Approximate values from a learned model (not simulated directly).

Calculations on amorphous Zn59Ge24Sn17 oxide with ML-r2SCAN+rVV10 (remark: a learned potential made the glass) yield a density of 5.50 g/cm³. With ML-r2SCAN meta-GGA, we obtain for amorphous FeCoB (atomic ratio Fe:Co:B = 51:19:30) (remark: a learned potential made the glass) a density of 7.39 g/cm³. With ML-r2SCAN+rVV10, we obtain for amorphous Sb84Hf16 oxynitride with 20% N (remark: a learned potential made the glass) a density of 6.38 g/cm³. With ML-r2SCAN+rVV10, we obtain for amorphous Al–Si–Sr–O (16.9 at.% Al, 14.6 at.% Si, 6.9 at.% Sr and 61.5 at.% O) (remark: a learned potential made the glass) a density of 2.99 g/cm³.